Machine-learning estimates, not calculations

ML-estimated r2SCAN gives C_O + V_O complex carrying total charge 0 in Sc2O3 (bixbyite) a hopping barrier for long-range diffusion of 2.05 eV.

ML-HSE06 predicts that interstitial Si with charge 0 in zinc-blende GaSb has a rate-limiting migration barrier of 0.7 eV.

estimated r2SCAN predicts that Sn in interstitial configuration carrying total charge +2 in YOF (R-3m) (rhombohedral) has a hopping barrier for long-range diffusion of 1.96 eV.

surrogate r2SCAN predicts that Ga migration by the interstitial mechanism in GeO2 (P42/mnm) (rutile, charge +1) has a migration barrier of 0.49 eV.

estimated r2SCAN predicts that Mo_Si–V_Si pair in TiSi2 (Fddd) (C54) has a migration barrier of 1.6 eV.

ML-estimated r2SCAN gives interstitial Zr diffusion in GaN (P63mc) (wurtzite, charge +3) a migration enthalpy of 1.65 eV.

ML-HSE06 predicts that Mo atom at an interstitial site carrying total charge +1 in CaF2 (Fm-3m) (fluorite-type) has a diffusion barrier of 1.97 eV.

ML-predicted r2SCAN gives the Sb_Si–V_Si complex [0] in Si (Fd-3m) (diamond-cubic) a kinetic barrier to long-range diffusion of 1.28 eV.

ML-predicted HSE06 gives mobile interstitial C [-1] in SiGe (ordered zinc-blende) a migration energy of 0.77 eV.

ML-r2SCAN predicts that the C interstitial with charge 0 in AlN (P63mc) (wurtzite) has a kinetic barrier to long-range diffusion of 1.64 eV.

ML-estimated HSE06 gives the +3 state of Ta_i in zinc-blende ZnSe an energy barrier for diffusion (excluding formation) of 1.43 eV.

estimated r2SCAN gives Sn_Cd–V_Cd pair in charge state 0 in CdTe (zinc-blende) a rate-limiting migration barrier of 1.43 eV.